HfNb2O7 (space group No. 176)
functional: ML-r²SCAN
electron effective mass: 1.33 m0

K3RbSe2S8 (space group No. 54)
functional: ML-r²SCAN
electron effective mass: 0.99 m0

HfU3V8I16Cl8 (space group No. 109)
functional: ML-r²SCAN+rVV10
electron effective mass: 8.3 m0

NiSbO(PO4) (space group No. 19)
functional: ML-r²SCAN+U
electron effective mass: 4.7 m0